compound	symmetry	case	method	remark	result
a-ZrO2/Ir3Cr interface	-	-	ML-r2SCAN meta-GGA	a learned potential made the glass; this method failed a lab check	effective work function 4.66 eV
Sc2MnRh5C2	I-4m2	(001) surface	ML-r2SCAN meta-GGA	-	work function 4.08 eV
Al2O2Se	P-3m1	(10-10) surface, from the bulk band edges	ML-r2SCAN meta-GGA	-	ionization energy 6.27 eV
Mg3CdGa16Te4As16	P-1	vacant As site (Va_As), under the most favorable growth conditions for the defect	ML-r2SCAN with HSE06 band edges	further charges may be stable	formation energy with Fermi level in mid gap 2.05 eV